Estimates, from a fitted model

% orthorhombic TmGa4Co [Cmcm, No. 63]: ML-estimated Debye temperature Θ_D = 296 K

Input parameters for ScSe3: ML-estimated Debye temperature = 250 kelvin

The ML-estimated Debye temperature θ_D of TmNi2Ge2 is close to 340 K.

The ML-estimated Debye temperature of Li2Ti2CoGaSi2 is 457 kelvins.

In RbLi2FeW4O15, ML-estimated Debye temperature is 268 kelvin.

Re: ML-estimated Debye temperature of HoH5N6O8
It's 298 kelvins.

The ML-estimated Debye temperature θ_D associated with tetragonal Pr0.98As0.567Sb0.243Te1.21 (P4/nmm, No. 129) is 170 kelvins.